# Approximate values from a learned model for known or invented materials (not simulated directly)

Task: estimate the ML-r2SCAN with HSE06 band edges result for a Si substitutional on B (Si_B) in Sr6ScAl(BO3)6 in R-3, rhombohedral (remark: further charges may be stable).
Answer: transition level above valence band (+1/0) 4.8 eV

Task: estimate the ML-r2SCAN with HSE06 band edges result for N on O's site in MgCdO2 in Cm (remark: further charges may be stable).
Answer: transition level above valence band (+1/0) 0.8 eV

Task: estimate the ML-HSE result for a vanadium substitutional on Mg in Mg2ZnSeS2 in Cmc21, orthorhombic (remark: further charges may be stable).
Answer: transition level above valence band (+1/0) 1.9 eV

Task: estimate the ML-r2SCAN with HSE06 band edges result for a Cl substitutional on O (Cl_O) in Sr2In2O5 in C2/m, monoclinic (remark: further charges may be stable).
Answer: transition level above valence band (+1/0) 3.0 eV